Approximate values from a learned model.

formula & space group & method & Debye temp. [K] \\
\hline
Hf3TaB4 & Amm2 & ML-r2SCAN & 548 \\
PdPtSe2 & Pmna & ML-r2SCAN & 189 \\
GaSn4Te5 & Immm & ML-r2SCAN+rVV10 & 205 \\
Na3Al(PO4)2 & C2/c & ML-r2SCAN+U & 606 \\
Sr3AsSe & Pnma & ML-r2SCAN & 229 \\
Ti3Pd2Ge & Cmce & ML-r2SCAN & 332 \\
InPtCuP2 & I-4m2 & ML-r2SCAN & 250 \\
Mg5Pt & P4/mmm & ML-r2SCAN & 302 \\